Rough figures, taken from calculations and perturbed at random

approximate HSE06 run on w-AlN, Ca_Al-Hf_Al complex (remark: at or just beyond a band edge in HSE06) finished: ε(-1/-2) − E_V = 6.29 eV
approximate HSE06 run on polar orthorhombic HfO2, Ti on Hf's site finished: thermodynamic charge transition level (0/-1) from the valence band = 4.01 eV
approximate HSE06 run on c-Si, Au on Si's site finished: (+1/0) level measured from the valence band maximum = 0.19 eV
approximate HSE06 run on β-Si3N4, complex of P on the Si sublattice and one C atom in place of a host N atom at nearest-neighbour separation finished: binding energy for C_N(+1) + P_Si(+1) → C_N–P_Si(+2) = 0.15 eV
approximate HSE06 run on bixbyite Sc2O3, Al on Sc's site next to Al on Sc's site finished: binding energy (positive if they attract) (Al_Sc(0) + Al_Sc(+1) → Al_Sc–Al_Sc(+1)) = 0.11 eV
approximate HSE06 run on β-Ga2O3 (C2/m), carbon substituting for oxygen next to interstitial gallium finished: neutral complex dissociation energy = 3.55 eV
approximate HSE06 run on 4H-SiC (P63mc), sulfur in place of one carbon atom next to a C_i interstitial (remark: S_C–C_i(+3) is lower with its parts further apart; the host may rearrange around S_C–C_i(+3); S_C–C_i(+2) is lower with its parts further apart) finished: +3/+2 level relative to the VBM = 1.07 eV
approximate HSE06 run on cubic CdTe, complex of the Cd vacancy and a vacant Te site finished: transition level for +2/0 relative to the VBM = -0.22 eV
approximate HSE06 run on α-quartz SiO2, substitutional Ge on the Si sublattice paired with a vacancy on the O site finished: binding energy with pair and constituents neutral = 1.5 eV
approximate r2SCAN run on bulk 2H-MoS2, interstitially diffusing Zr in charge state 0 (remark: In r2SCAN a form with the displaced host atom further from the guest, or the host further rearranged, lies up to 0.3 eV below the lowest compact form) finished: migration energy (within the (0 0 1) plane) = 0.87 eV
approximate HSE06 run on wurtzite BeO (P63mc), B on the Be sublattice next to H at an interstitial site finished: transition level above valence band (+2/0) = 4.49 eV
approximate HSE06 run on wurtzite ZnO (P63mc), F on the O sublattice next to a single F atom replacing O finished: binding energy in the neutral charge state = -0.85 eV
approximate HSE06 run on GaAs (F-43m), Cl_int(+1), zinc-blende finished: migration barrier (in all three dimensions) = 1.33 eV
approximate HSE06 run on alpha-SnO, Ga on Sn's site next to Ga on Sn's site finished: binding energy when E_F lies at the conduction band's bottom = 0.04 eV
approximate HSE06 run on α-Al2O3, single N atom replacing O and the Al vacancy on neighbouring sites (remark: N_O–v_Al(-4) may not be converged; N_O–v_Al can rearrange into a lower defect) finished: -3/-4 level relative to the VBM = 4.15 eV
approximate HSE06 run on InGaZnO4 (P2/m), F at an interstitial site in the first coordination shell of a single F interstitial, an ordered alloy (remark: F_i can rearrange into a lower defect) finished: binding energy (Fermi level at the valence band's top) = 1.47 eV